Estimates, from a fitted model

Columns: ML-estimated volume per atom [Å³ per atom]; ML-estimated ΔH_f [eV/at.]; ML-estimated Debye characteristic temperature [K]; ML-estimated bulk modulus [GPa]
H4SrC4O4 | 10.6 -1.0 318 24.6
Sr5Ta3.1Nb0.9O15 | 13.4 -3.3 399 128
Ba2 Cr1 Hg1 O6 (P-1) | 16.9 -2.2 240 59
Au1 Bi1 Pd1 Se3 (P212121) | 23 -0.29 152 43.0
Cs2 F6 H12 O4 Sn1 (P21/c) | 12.4 -1.5 214 14.1
F2 Fe2 O8 Sr1 W2 | 13.2 -2.4 351 98
B6 Ni3 Y2 (Cmmm) | 10.6 -0.61 623 182
P21/c MoO6Se | 13.9 -1.3 318 30.9
C6H11OSi | 10.0 -0.26 266 7.6
Al0.94Au0.06Br3 | 34 -1.3 114 8.2
Ba2 Cu2 O8 Sr1 Y2 (I4/mmm) | 14.4 -2.8 408 110
Ag1 Ge1 Nd1 | 22 -0.69 294 84
Ca6Er2Ti4O17 | 12.2 -3.5 566 149
HgH16C6N2F4 | 9.2 -0.46 231 12.2
KPd2CoBr11 | 30 -0.65 130 13.4
Cl2 S11 Se4 Zr2 | 25 -0.66 199 17.8